Machine-learning estimates, not calculations

Crystal; Symmetry; Case; Functional; Remark; Result
baddeleyite-type hafnia; -; vanadium interstitial next to an O vacancy; ML-DFT-HSE06; shallow levels aren't counted; (1+/2+) defect level above the top of the valence band 3.41 eV
θ-aluminum oxide; -; Hf-on-Al substitution next to a Be-on-Al substitution; ML-estimated DFT-HSE06; shallow levels aren't counted; (2-/1-) defect level above the top of the valence band 6.22 eV
beta-gallium(III) oxide; C2/m; Fe interstitial next to a Hf-on-Ga substitution; ML-predicted DFT-HSE06; shallow levels aren't counted; (1+/2+) defect level above the top of the valence band 3.23 eV
monoclinic zirconium dioxide; P21/c; Zr vacancy next to a N-on-O substitution; ML-predicted DFT-HSE06; shallow levels aren't counted; (5-/3-) defect level above the top of the valence band 3.14 eV